ML estimates

ML-hybrid DFT (HSE06) gives a-Si$_{0.85}$Y$_{0.15}$O$_x$N$_y$ (N/(N+O) = 0.08) (remark: a learned potential made the glass) a predicted bandgap with tail states of 5.15 eV.